Estimates, from a fitted model

For each compound: ML-estimated high-frequency dielectric constant; ML-estimated isotropic shear modulus [GPa]
EuBe2P2 9.6, 58
NaCaN 4.71, 37
Al$_{0.6016}$Ga$_{0.0384}$In$_{0.13}$B$_{0.23}$N 4.42, 110
K$_{12}$MgP$_{11}$ 5.6, 11
Sr$_4$Ga$_2$Te$_2$Se$_5$ 6.0, 21
SrCl$_{1.7}$Br$_{0.3}$ 2.94, 15
Al0.91In0.09N (P63mc) 4.32, 120
K4Zn3O5 2.99, 24